{"compound": "Ca11CsSb6", "space_group": "P4/nmm", "method": "ML-DFT-HSE06", "estimated VBM–CBM gap [eV]": 0.00}